Surrogate-model predictions

{"formula": "monoclinic HfO2", "case": "Be_Hf-Li_Hf complex", "xc": "estimated HSE06", "charge-conserving binding energy for Be_Hf(-2) + Li_Hf(-3) → Be_Hf–Li_Hf(-5) [eV]": -0.84}
{"formula": "α-Al2O3", "sg": "R-3c", "case": "As on O's site next to a vacancy of O", "xc": "ML-predicted HSE06", "remark": "shallow levels aren't counted", "(+1/0) level measured from the valence band maximum [eV]": 4.3}